- Fm-3m Pt(100) on P63/mmc MgMoN2(10-12): ML-r²SCAN+rVV10 (remark: this method failed a lab check) work of interfacial separation 3.50 J/m2
- rhombohedral Cs2O(10-14)/rhombohedral RbHoO2(10-14) junction: ML-r²SCAN+rVV10 (remark: this method failed a lab check) work of interfacial separation 0.62 J/m2
- hexagonal Zn(0001)/high-temperature BaSiO3(001) junction: ML-r²SCAN+rVV10 (remark: this method failed a lab check) work of interfacial separation 0.58 J/m2
- CsCl-type TbMg(100)/tetragonal GeO2(100) junction, fit 2: ML-r²SCAN+rVV10 (remark: this method failed a lab check) work of interfacial separation 4.45 J/m2